Throughout this document, values are a machine-learned model's estimates of what the named functional would produce, not calculations or measurements. Some random noise has been added.

As for the W-As pair (W_i–As_Ge) in zinc-blende Si0.5Ge0.5 (modeled as an ordered alloy), the complex binding energy for neutral pair from neutral constituents (> 0 is attractive) with surrogate HSE06 comes out at -0.01 eV.
Turning to P on Ge's site next to interstitial S in diamond-cubic Ge (Fd-3m), the surrogate HSE06 binding energy (positive if they attract) (between neutral defects) amounts to 1.0 eV.
With surrogate HSE06, the E<sub>bind</sub> (positive = bound) for neutral pair from neutral constituents for the Ru–Cl complex (Ru<sub>Ge</sub>–Cl<sub>i</sub>) in diamond-cubic Ge (Fd-3m) is about 0.7 eV.
Q: What is the surrogate HSE06 binding energy E_b (energy released on pairing) for neutral defects for B on Ge's site next to Fe on Ge's site in zinc-blende SiGe (F-43m, an ordered alloy)? A: 0.2 eV.
At the surrogate HSE06 level, the E_b (positive = bound) for neutral pair from neutral constituents for the Sb–Sc complex (Sb_Si–Sc_Si) in diamond cubic Si is 2.17 eV.
Next is B at an interstitial site attached to the vacancy-centred Bi3V cluster in Si, where surrogate HSE06 puts the interstitial trapping energy (energy before capture minus energy after, neutral charge states throughout) at 3.7 eV.
The short answer is that the surrogate HSE06 incremental binding energy (separate cluster and interstitial minus the combined complex, all neutral) for one Na atom in an interstitial position trapped by a cluster of four Al substituted next to a vacancy in Si is 1.4 eV.
This section concerns the defect in diamond-cubic Ge made by adding the Pd_i defect to the vacancy-centred AsV cluster, whose neutral-interstitial binding energy in surrogate HSE06 is about 2.9 eV.
Next is As on Ge's site next to interstitial Pd in zinc-blende SiGe (F-43m, an ordered alloy), where surrogate HSE06 puts the E_bind for neutral defects (isolated defects minus complex) at about 0.5 eV.
The table lists the surrogate HSE06 E<sub>bind</sub> for neutral defects (positive if bound) for N on Si's site next to interstitial Nb in zinc-blende SiGe (F-43m, an ordered alloy) as about 2.6 eV.
